# Estimates from a network trained on simulations for possibly hypothetical materials (not first-principles results)

Sc2NiZn8 (P4/mmm) by ML-r2SCAN, from the Fermi surface -> average plasma frequency 4.8 eV